| formula | theory | remark | result |
|---|---|---|---|
| amorphous Al9Se91 | ML-r²SCAN+D3 | a learned potential made the glass | E_form -0.07 eV/atom |
| a-Ti₀.₈B₀.₂O₁.₆₃N₀.₁₈/GaN | ML-r²SCAN with hybrid band edges | a learned potential made the glass; this method failed a lab check | electron injection barrier 0.66 eV |